# Machine-learning estimates for possibly hypothetical materials

Q: What does ML-DFT (r2SCAN) give for Y2GaFe5O12 (P3, trigonal) (at 300 kelvin)?
A: The lattice thermal conductivity without isotope scattering is 2.95 W/mK.